| Crystal | Space group | Functional | Ratio of absorption cross-section to particle volume for a small sphere suspended in water at wavelengths of 400 to 700 nm [μm²/μm³] |
|---|---|---|---|
| monoclinic SrZnGe | C2/m | ML-r2SCAN+rVV10 | 11 |
| orthorhombic PaCa2Au4 | Immm | ML-DFT (r2SCAN) | 28 |
| tetragonal Li3Sn10As10P6 | P4/mbm | ML-DFT (r2SCAN) | 8.1 |
| tetragonal Sn2TeSe | P-4m2 | ML-r2SCAN+rVV10 | 10 |
| tetragonal Ba2Pd3AuGe4 | P-4m2 | ML-DFT (r2SCAN) | 32 |
| tetragonal Cu2SnSbPd2 | P-4m2 | ML-DFT (r2SCAN) | 25 |
| hexagonal Sc3TaAl3Ga3 | P63/mmc | ML-DFT (r2SCAN) | 14 |
| tetragonal TbNi10Cu2 | P4/nmm | ML-DFT (r2SCAN) | 16 |
| orthorhombic BaPt2Si | Pmmn | ML-DFT (r2SCAN) | 22 |
| monoclinic TmPd2In | P21/m | ML-DFT (r2SCAN) | 25 |
| triclinic Ti3B2MoN2 | P1 | ML-DFT (r2SCAN) | 14 |
| triclinic CdSi | P-1 | ML-r2SCAN+rVV10 | 8.6 |
| orthorhombic Y2AgSi3 | Fmmm | ML-DFT (r2SCAN) | 14 |
| cubic TmPt4Sn | F-43m | ML-DFT (r2SCAN) | 11 |
| hexagonal Sc3Pd2Al3 | P-62m | ML-DFT (r2SCAN) | 19 |
| orthorhombic La28Cu5Ag7S25 | Cmmm | ML-r2SCAN+rVV10 | 25 |